Compound, Space group, Theory, Remark, top zone-centre optical mode [1/cm]
MgSc2Se4, Cmcm, ML-r2SCAN+rVV10, without LO-TO splitting, 323
LiIn2AgSe4, P4_2mc, ML-r2SCAN+rVV10, without LO-TO splitting, 343